According to ML-r²SCAN+rVV10 with HSE06 band edges, the Cs2HgO2(001) (I4/mmm)/silver bromide (100) (Fm-3m) heterojunction, lattice match 2 has a valence-band edge of Cs2HgO2 above that of AgBr of 1.36 eV.
According to ML-r²SCAN+rVV10, the LaGaAlSe4(110) surface (#125) (from the bulk band edges) has an ionisation energy of 4.36 eV.
According to ML-r2SCAN, the (Ge_Y + Y_Ge) defect complex in Y2MnNi2Ge5 (#72) (charge: 0) has a formation energy of a pair of neighbouring anti-site defects of 2.48 eV.
According to ML-r²SCANh, Y5C3P (R3) has an ε∞ of 12.1.
According to ML-r²SCAN with HSE06 band edges, the TiRe/germanium(001) interface (remark: this method failed a lab check) has a barrier height ΦBn of 0.46 eV.
At the ML model of a learned potential level, glassy germanium-arsenic-selenium-sulfur (43 at.% Ge, 12 at.% As, 29 at.% Se and 16 at.% S) shows a density ρ of 4.30 g/cm3.
At the ML-r2SCAN level, Zr6ZnBi2 (#82) shows a Drude plasma frequency of 2.06 eV.
At the ML-r²SCAN+U level, Fe4Sb2O9 (#150) shows a mh* of 2.55 m_0.
According to ML-r2SCAN, SrCaGa4Te8 (#2) has a B0 of 24.4 GPa.
According to ML-r²SCAN+rVV10 with HSE06 band edges, P63/mmc Ru(0001) on Pnnm RuSb2(101) (remark: this method failed a lab check) has a barrier height ΦBn of 0.22 eV.
According to ML-HSE06+SOC, an In0.1875Al0.125Ga0.6875As0.9375P0.0625/In0.25Al0.75P heterostructure, strained to GaAs (001) (remark: this method failed a lab check) has a valence-band edge of In0.1875Al0.125Ga0.6875As0.9375P0.0625 above that of In0.25Al0.75P of 0.80 eV.
At the ML-r²SCAN+rVV10 with HSE06 band edges level, monolayer BiOBr on 1T-TaSe2 (remark: this method failed a lab check) shows a barrier height ΦBn of 0.17 eV.
At the ML-r2SCAN level, Mn3TiSe6 (#146) shows a direction-averaged coefficient of linear thermal expansion (CLTE) at room temperature of 13.6 ppm/°C.
According to ML-r²SCAN+rVV10, LaY6Sc2Se12 (#122) has a formation energy of -2.13 eV atom⁻¹.
At the ML-r²SCANh level, YLu2BiO6 (#24) shows a static relative permittivity of 20.9.
At the ML-r2SCAN level, V5Se8 (C2/m) shows a formation energy of -0.98 eV atom⁻¹.